All values below are estimates from a machine-learned model of what the named method would give, not calculations or measurements. Some random noise has been added.

At the ML-r2SCAN level, the work of separation after relaxation for the Ir(111)/BaO-ended cubic perovskite-type BaSnO3(001) interface after the addition of B at 0.19 monolayer coverage (remark: not checked against measurements) is 1.6 J/m².
When the first-neighbour pair formed by substitutional Sc on the Si site and an interstitial Mo atom in Si (Fd-3m) is treated with ML-HSE06, the defect-pair binding energy (all species neutral, positive for attraction) is 1.8 eV.
Using ML-HSE06, we find that the defect-pair binding energy (all species neutral, positive for attraction) for an extra Na atom between lattice sites adjacent to substitutional Al in Ge is 1.3 eV.
For the Pb(111)/NaCl(001) (rock salt structure) junction incorporating 7.3 atoms of Al per square nanometre (remark: not checked against measurements), the ML-r2SCAN relaxed adhesion energy (work per area to split the interface, minimized over which surface keeps the impurity) is about 0.1 J/m².
Q: What is the ML-HSE06 pairwise binding energy for the Mn_Ga substitutional defect immediately neighbouring the Bi_Sb substitutional defect in zinc-blende GaSb (remark: all defects neutral)? A: 0.3 eV.
Within the ML-HSE06 approximation, the pair binding energy (neutral charge states, negative if unbound) for one Pd atom in an interstitial position immediately neighbouring the Ga-on-Sn substitution in SnO (P4/nmm) takes the value 1.5 eV.
